Predictions of a model fitted to DFT for known or invented materials (not first-principles results):

Formula  Space group  System  Functional  Result
Ti2Sb3Ni13Te2  P-4m2, #115  (001) slab  an ML model of the study of adsorption in HSE06 (starting from r2SCAN+rVV10's structures)  E_ads(O) from HSE06 2.44 eV
LuNiGe  Pnma, #62  (101) slab  an ML model of the study of adsorption in HSE06+D4 (starting from r2SCAN's structures)  E_ads(O) from HSE06+D4 -1.79 eV
Pd4Pt3P2  P-1, #2  (001) slab  ML-DFT (r2SCAN)  DFT-r2SCAN CO adsorption energy -1.45 eV
HoTiSi  P4/nmm, #129  (001) slab  ML-RPBE  adsorption energy of OH calculated with the RPBE functional -1.52 eV
Ac2ZnIn  Fm-3m, #225  (331) slab  an ML model of the study of adsorption in HSE06 (starting from r2SCAN's structures)  E_ads(H) from HSE06 -0.60 eV
Sr2ZrSc4N6  P3, #143  (0001) slab  ML-DFT (r2SCAN)  DFT-r2SCAN adsorption energy of atomic chlorine -2.97 eV
La3KO  Pm-3m, #221  (100) slab  ML-RPBE  adsorption energy of HCOO calculated with the RPBE functional -3.23 eV
magnesium silicon arsenide  I-42d, #122  (001) slab  ML-RPBE  energy of hydrogen adsorption with the revised Perdew–Burke–Ernzerhof (RPBE) functional -0.11 eV